Estimates for ideal, clean interfaces

- rhombohedral ZnSnF₆(011̄2)/rhombohedral MgPdF₆(0001) stack: surrogate r2SCAN+rVV10 work of separation W_sep 0.13 J m⁻²
- cubic ThN(100)/orthorhombic ZrSi₂(001) stack: surrogate r2SCAN+rVV10 work of separation W_sep 2.05 J m⁻²
- P-6m2 LiPd(10-10) on Pm-3m SrTl(110): surrogate r2SCAN+rVV10 work of separation W_sep 2.46 J m⁻²
- hexagonal VB₂(101̄2)/cubic V₃Ge(100) stack: surrogate r2SCAN+rVV10 work of separation W_sep 4.28 J m⁻²
- hexagonal YSF(101̄0)/tetragonal AlGaAs₂(100) [zincblende (110)] stack: surrogate r2SCAN+rVV10 work of separation W_sep 0.85 J m⁻²
- orthorhombic TaB(111)/rhombohedral HgIn(112̄0) stack: surrogate r2SCAN+rVV10 work of separation W_sep 2.15 J m⁻²
- cubic LiH(100)/monoclinic Gd₃BiO₃(100) stack: surrogate r2SCAN+rVV10 work of separation W_sep 0.39 J m⁻²
- I4/mmm Pa(101) on P2/c ScNbO4(110): surrogate r2SCAN+rVV10 (remark: this method failed a lab check: work of separation) work of separation W_sep 2.69 J m⁻²
- I4/mcm CuAl2(211) on P63/mmc Re(0001): surrogate r2SCAN+rVV10 work of separation W_sep 4.23 J m⁻²
- cubic Yb(100)/orthorhombic GdGaO₃(100) stack: surrogate r2SCAN+rVV10 (remark: this method failed a lab check: work of separation) work of separation W_sep 1.35 J m⁻²
- P63/mmc PtSn(10-10) on Cmcm DyCl3(010): surrogate r2SCAN+rVV10 (remark: this method failed a lab check: work of separation) work of separation W_sep 0.34 J m⁻²
- cubic LaRu₂(111)/cubic LaCd(100) stack: surrogate r2SCAN+rVV10 work of separation W_sep 2.64 J m⁻²
- trigonal Ge₂As₂Te₅(0001)/orthorhombic RuAl₂(101) stack: surrogate r2SCAN+rVV10 work of separation W_sep 1.22 J m⁻²
- rutile-structured MgF₂(100)–Au(111) interface: surrogate r2SCAN+rVV10 (remark: this method failed a lab check: a work of adhesion's change between two substrates) work of separation W_sep 0.36 J m⁻²
- hexagonal Pt₂Ge(101̄1)/cubic MgAg(100) stack: surrogate r2SCAN+rVV10 work of separation W_sep 3.46 J m⁻²
- I-42d CdSnAs2(110) on Pnma ScAlO3(100): surrogate r2SCAN+rVV10 work of separation W_sep 0.58 J m⁻²
- hexagonal Y₅Si₃(101̄0)/hexagonal NbB₂(101̄1) stack: surrogate r2SCAN+rVV10 work of separation W_sep 3.21 J m⁻²
- tetragonal HgI₂(001)/tetragonal CdZnTe₂(100) [zincblende (110)] stack: surrogate r2SCAN+rVV10 work of separation W_sep 0.21 J m⁻²
- rhombohedral MnTiO₃(101̄4)/HfO₂(100) (Pca2₁) stack: surrogate r2SCAN+rVV10 work of separation W_sep 1.85 J m⁻²
- Pm-3m LaPd3(111) on P63/mmc C(0001): surrogate r2SCAN+rVV10 work of separation W_sep 0.66 J m⁻²
- tetragonal Nb₃Si₂(110)/tetragonal Ir₃Si(101) stack: surrogate r2SCAN+rVV10 work of separation W_sep 5.16 J m⁻²
- orthorhombic Ag₃Sn(100)/cubic YPt₃(111) stack: surrogate r2SCAN+rVV10 work of separation W_sep 2.65 J m⁻²
- cubic Nb(100)/cubic LaZn(110) stack: surrogate r2SCAN+rVV10 work of separation W_sep 2.78 J m⁻²
- orthorhombic Ru₅Si₃(110)/orthorhombic Rb₂PtS₂(011) stack: surrogate r2SCAN+rVV10 (remark: this method failed a lab check: work of separation) work of separation W_sep 0.88 J m⁻²